Approximate values from a learned model for possibly hypothetical materials (not calculations).

Calculations on C7H12ClNO3S (space group P-1) with ML-HSE06 hybrid DFT yield an estimated band gap of 5.05 eV.
Calculations on C2HgLi2Si (space group I-42d) with ML-r2SCAN meta-GGA yield a shear modulus of 82 GPa.
Calculations on SrCa8Sn3As10 (space group I-42d) with ML-r²SCAN+rVV10 yield an electron effective mass of 0.54 m_e.
With ML-HSE06 hybrid DFT, we obtain for Ba on K's site in RbKS (space group Pnma) (remark: further charges may be stable) a transition level above valence band (+1/0) of 3.38 eV.